Learned estimates of DFT results for possibly hypothetical materials (not first-principles results)

With ML-r²SCAN+rVV10, we obtain for amorphous yttrium-silicon-tellurium (37 at.% Y, 28 at.% Si and 35 at.% Te) (remark: a learned potential made the glass) a density of 4.89 g cm⁻³.